formula; functional; remark; result
hexagonal titanium(0001)/rhombohedral Ge₄As₂Te₇(0001) interface; ML-r²SCAN+rVV10 with HSE06 band edges; this method failed a lab check; electron barrier -0.01 eV
glassy Ti₄₉Si₄₇O₄ (mass density 2.878 g cm⁻³); ML-r²SCAN+rVV10; a learned potential made the glass; Young's modulus 188 GPa